Surrogate-model predictions

θ-Al2O3, interstitial Y (Y(i)) diffusion, +1 charge state by surrogate DFT (r2SCAN) => migration barrier 1.19 eV
tetragonal ZrO2, interstitial Ru (Ru(i)) diffusion, neutral by ML-estimated DFT (r2SCAN) => migration barrier 1.67 eV
orthorhombic Si2N2O, interstitial Sn (Sn(i)) diffusion, +4 charge state by ML-DFT (r2SCAN) => migration barrier 1.42 eV
fcc Ir, vacancy-assisted diffusion of substitutional Hf on Ir sites by ML-estimated DFT (r2SCAN) => migration barrier 2.53 eV
InP (space group F-43m), I migration by the interstitial mechanism, zinc-blende, charge +1 by surrogate DFT (r2SCAN) => migration barrier 1.06 eV
diamond-cubic Si, interstitial Ta (Ta(i)) diffusion, +3 charge state by ML-DFT (r2SCAN) => migration barrier 1.71 eV
fluorite-type CaF2, vacancy-assisted diffusion of substitutional Y on Ca sites, -1 charge state by ML-estimated DFT (r2SCAN) => migration barrier 2.82 eV
polar orthorhombic HfO2, interstitial Ag (Ag(i)) diffusion, +2 charge state by surrogate DFT (r2SCAN) => migration barrier 1.69 eV